Estimates for ideal, clean interfaces

According to estimated r²SCAN+rVV10, Im-3m Ta(110)/R-3m SrSn2As2(0001) has a work of separation of 1.65 J/m2.
According to estimated r²SCAN+rVV10, Pm-3m HfRu(100)/P4/mbm Nb3B2(100) has a work of separation of 5.92 J/m2.
According to estimated r²SCAN+rVV10, Fm-3m PbSe(100)/R-3m RbSmS2(10-14) has a work of separation of 0.72 J/m2.
At the estimated r²SCAN+rVV10 level, Fm-3m Ag(111) on Pm-3n V3Sb(100) shows a work of separation of 2.26 J/m2.
According to estimated r²SCAN+rVV10, Pm-3m SmRh(100) on P4/mmm Sr2Nb5O9(001) has a work of separation of 2.27 J/m2.
At the estimated r²SCAN+rVV10 level, Pm-3n Nb3Sn(100)/P6_3/mmc Hf(0001) shows a work of separation of 3.93 J/m2.
According to estimated r²SCAN+rVV10, P4/mbm V3B2(201)/P6_3/mmc TaS2(0001) has a work of separation of 2.18 J/m2.
At the estimated r²SCAN+rVV10 level, Pm-3m KZnF3(110) on R-3m NaLuS2(10-14) shows a work of separation of 0.68 J/m2.